Throughout this document, values are a machine-learned model's estimates of what the named functional would produce, not calculations or measurements. Some random noise has been added.

If you need the interstitial detachment energy (cost of moving the added interstitial far from the cluster, all species neutral) for the Al_i defect added to a vacancy with four C on neighbouring lattice sites in diamond-cubic Ge (Fd-3m), surrogate HSE06 gives 6.32 eV.
Surrogate HSE06 predicts the binding energy (positive if they attract) (between neutral defects) for the Fe(Al)–Al(i) complex in alpha-Al2O3 to be about 4.16 eV.
In the case of an interface between TiB and Si(110) containing phosphorus on a host lattice site (remark: an idealized interface), the segregation energy (negative when the best interface site is more stable than a site inside the semiconductor) from surrogate r2SCAN is about -1.3 eV.
Modelling interstitial chlorine sitting between the ErS film and the SiGe(110) surface (remark: an idealized interface) with surrogate r2SCAN, one finds that the interfacial segregation energy is -4.1 eV.
The predicted binding energy E_b (neutral pair from neutral constituents, > 0 is attractive) for the W-Al pair (W_i–Al_i) in zinc telluride, using surrogate HSE06, is about 1.41 eV.
What does surrogate HSE06 give for the binding energy (positive if they attract) (between neutral defects) of Zr on Al's site next to interstitial Pd in theta-Al2O3 (C2/m)? about 1.4 eV.
With surrogate HSE06, the Eb (positive = bound) for neutral pair from neutral constituents for Mn on Al's site next to interstitial H in zinc-blende AlAs (F-43m) is 0.92 eV.
The dopant segregation energy (positive if the dopant prefers the semiconductor interior to every interface site) that surrogate r2SCAN assigns to sulfur occupying one Si site located at the Si(001)/RuO2 boundary (remark: an idealized interface) is -2.8 eV.
The value we adopt for the surrogate HSE06 association energy (positive if bound) for neutral pair from neutral constituents of the Sb–Si complex (Sb_{Ga}–Si_{Ga}) in 3C-gallium phosphide is 0.2 eV.
Going by surrogate r2SCAN, the work of separation (relaxed separated slabs minus the joined interface, per unit area, with the impurity on its preferred side) for AlN(10-10) coated with Al(111), with zirconium at an areal density of 6.5 nm^-2 at the boundary (remark: not checked against measurements) should be about 2.40 J/m2.
Note on interstitial Na next to interstitial Pd in zinc-blende ZnSe (F-43m): binding energy E_b (neutral defects, energy cost of separating the pair) with surrogate HSE06 is about 1.34 eV.
Method: surrogate HSE06; property: association energy for neutral pair from neutral constituents (isolated defects minus complex); structure: the complex formed by interstitial Zn and S substituting for O in rutile TiO2 (P42/mnm, no. 136); value: 0.3 eV.
For Ge containing the Nb_i defect attached to the B2V complex, the trapping energy (energy released when the neutral cluster binds one more neutral interstitial) expected from surrogate HSE06 is about 4.4 eV.
Property: interfacial work of separation; system: Cu(111)/TaN-terminated ε-TaN-structured TaN(11-21) with 1/3 ML of fluorine between film and substrate (remark: this method has passed no lab check, and failed one on pairs that react); surrogate r²SCAN+rVV10 value: 0.63 J/m2.
Modelling the Y(0001)/YF3(010) stack with boron at 5.4 atoms per nm² between the layers (remark: not checked against measurements) with surrogate r2SCAN, one finds that the relaxed adhesion energy (work per area to split the interface, minimized over which surface keeps the impurity) is about 1.12 J/m2.
Density functional theory with surrogate HSE06 puts the binding energy (positive if they attract) (between neutral defects) for a Pd–Cl defect pair (Pd$_{\mathrm{Ge}}$–Cl$_{\mathrm{Ge}}$) in Ge (germanium) at about 1.6 eV.
